Estimated by a model fitted to DFT

Crystal; Method; Remark; Work of separation [J m-2]
ScAl3 (100) (Pm-3m)/VP (10-10) (P63/mmc); ML-estimated r2SCAN+rVV10; -; 2.3
Ni (100) (Fm-3m)/TiSe (10-10) (P63/mmc); ML-estimated r2SCAN+rVV10; -; 3.12
P-3m1 SiTe2(0001) on P63mc MgTe(10-10); ML-estimated r2SCAN+rVV10; this method failed a lab check: work of separation; 0.26
SrMg2Sb2 (0001) (P-3m1)/HfS2 (0001) (P-3m1); ML-estimated r2SCAN+rVV10; -; 0.44
AcH2 (111) (Fm-3m)/Dy (10-11) (P63/mmc); ML-estimated r2SCAN+rVV10; -; 1.47
F-43m CdTe(111)B on I4122 CdAs2(100); ML-estimated r2SCAN+rVV10; -; 0.81
YPt2 (110) (Fd-3m)/HfMo2 (100) (Fd-3m); ML-estimated r2SCAN+rVV10; -; 4.35
SrAg5 (0001) (P6/mmm)/TaS2 (0001) (P63/mmc); ML-estimated r2SCAN+rVV10; -; 1.83
C2/m Ni3Sn4(100) on Pnma TiSi(110); ML-estimated r2SCAN+rVV10; -; 2.8
Ag3Sn (100) (Pmmn)/InGaAs2 (100) (P-4m2) [zincblende (110)]; ML-estimated r2SCAN+rVV10; this method failed a lab check: work of separation; 0.97
Cmcm TaB(010) on F-43m BeS(110); ML-estimated r2SCAN+rVV10; this method failed a lab check: work of separation; 2.03
Ca2PI (10-14) (R-3m)/B6P (10-11) (R-3m); ML-estimated r2SCAN+rVV10; -; 1.37